Rough figures, taken from calculations and perturbed at random

cubic diamond (C), As-on-C substitution and a single As atom replacing C side by side | approximate HSE06 (remark: As_C–As_C(0) has rearranged away from the named sites; the host may rearrange around As_C–As_C(0); As_C–As_C(0) may not be converged) | binding energy, neutral complex from neutral partners: 1.16 eV
wurtzite GaN, Fe_Ga-O_N pair | approximate HSE06 | binding energy, neutral complex from neutral partners: 1.23 eV
HfZrO4 (Pc), Sc_Hf-Ti_Hf pair, an ordered alloy | approximate HSE06 (remark: the host may rearrange around Sc_Hf–Ti_Hf(+1)) | stabilization energy of the pair in Sc_Hf(0) + Ti_Hf(+1) → Sc_Hf–Ti_Hf(+1): 0.37 eV
4H-SiC, B substituting for C and the B_C substitutional defect side by side | approximate HSE06 | binding energy (positive if they attract) (B_C(0) + B_C(0) → B_C–B_C(0)): 1.45 eV
hexagonal La2O3 (P-3m1), N in place of one O atom paired with a H_i interstitial | approximate HSE06 (remark: the host may rearrange around N_O–H_i(+6); N_O–H_i(+6) may not be converged; the host may rearrange around N_O(+5); N_O(+5) may not be converged) | association energy for N_O(+5) + H_i(+1) → N_O–H_i(+6): -1.1 eV
β-Ga2O3, nearest-neighbor pair of interstitial H and substitutional S on the O sublattice | approximate HSE06 | binding energy (Fermi level at the conduction band's bottom): 0.17 eV
InGaZnO4 (P2/m), Ga on the Zn sublattice adjacent to the N_O substitutional defect, an ordered alloy | approximate HSE06 | binding energy (positive if they attract) (between neutral defects): 1.76 eV
zinc-blende GaAs, silicon in place of one gallium atom next to a Si_Ga substitution | approximate HSE06 | energy gain upon Si_Ga(+1) + Si_Ga(+1) → Si_Ga–Si_Ga(+2): -0.37 eV
monoclinic ZrO2, Mg_Zr-Ti_Zr pair | approximate HSE06 | complex binding energy with E_F at mid-gap: 0.02 eV
zinc-blende ZnSe, vacancy of Zn next to interstitial H | approximate HSE06 | binding energy (positive if they attract) (Fermi level at the conduction band's bottom): 0.3 eV
baddeleyite-type HfO2, C_O substitution paired with Sr on the Hf site | approximate HSE06 (remark: C_O–Sr_Hf(+4) may not be converged; the host may rearrange around C_O(+6); C_O(+6) may not be converged) | binding energy associated with C_O(+6) + Sr_Hf(-2) → C_O–Sr_Hf(+4): 3.45 eV
rhombohedral LaAlO3 (R-3c), substitutional Si on the Al sublattice next to Si on the Al site | approximate HSE06 | neutral complex dissociation energy: -0.42 eV
bixbyite Y2O3, V_O defect and the Ge-on-Y substitution on neighbouring sites | approximate HSE06 (remark: some electrons of Ge_Y(-3) may be the host's own) | reaction energy gain for Ge_Y(-3) + v_O(0) → Ge_Y–v_O(-3): 1.86 eV
zinc-blende SiGe, As on Si's site next to interstitial F, an ordered alloy | approximate HSE06 (remark: As_Si–F_i(+2) can rearrange into a lower defect; F_i(+1) can rearrange into a lower defect; F_i can rearrange into a lower defect) | binding energy (Fermi level at the valence band's top): -0.35 eV
β-Si3N4, complex of an empty N lattice site and P at a site normally held by Si at nearest-neighbour separation | approximate HSE06 (remark: P_Si–v_N can rearrange into a lower defect) | binding energy of the -3 complex: 2.69 eV
α-quartz SiO2, Hf on Si's site next to interstitial Cu | approximate HSE06 (remark: the host may rearrange around Hf_Si–Cu_i(-1); the host may rearrange around Cu_i(-1)) | binding energy evaluated at the conduction band's bottom: 1.06 eV
α-Ge, complex of the S_Ge substitutional defect and N on the Ge sublattice at nearest-neighbour separation | approximate HSE06 | energy released by the reaction N_Ge(0) + S_Ge(+1) → N_Ge–S_Ge(+1): 2.49 eV
litharge-type SnO, Ga_Sn-V_O pair | approximate HSE06 | binding energy for all-neutral constituents: 0.54 eV
silicon, one Zn atom in place of a host Si atom next to a single C interstitial | approximate HSE06 (remark: Zn_Si–C_i(0) can rearrange into a lower defect; Zn_Si–C_i(0) has rearranged away from the named sites; the host may rearrange around Zn_Si–C_i(0); Zn_Si–C_i can rearrange into a lower defect) | binding energy (positive if they attract) (between neutral defects): 1.3 eV
zinc-blende InP (F-43m), nearest-neighbor pair of Se replacing a P atom and Be at an In site | approximate HSE06 | binding energy (positive if they attract) (Fermi level at the conduction band's bottom): 0.68 eV
α-Al2O3 (R-3c), nearest-neighbor pair of a Cu atom at an interstitial site and Ca on the Al site | approximate HSE06 (remark: Ca_Al–Cu_i(+3) may not be converged) | fixed-charge binding energy for Ca_Al(0) + Cu_i(+3) → Ca_Al–Cu_i(+3): 0.62 eV
wurtzite AlN, B occupying one Al site next to H at an interstitial site | approximate HSE06 | binding energy (Fermi level at the conduction band's bottom): 0.49 eV
tungstenite (WS2) (P63/mmc), single Ta atom replacing W as a nearest neighbour of a single Cl atom replacing S | approximate HSE06 | binding energy with pair and constituents neutral: 1.94 eV
bulk hexagonal BN, single O atom replacing N immediately neighbouring O occupying one N site | approximate HSE06 | pair binding energy (O_N(0) + O_N(+1) → O_N–O_N(+1)): 0.46 eV